crystal  symmetry  method  result
film of aragonite-type LaBO3(100) on trigonal MgO2H2(0001)  -  ML-r²SCAN+rVV10 with HSE06 band edges  valence offset (film less substrate) 0.09 eV
ordered Ga0.5Al0.5F3  Imma, orthorhombic  ML-r2SCAN  shear modulus 61 GPa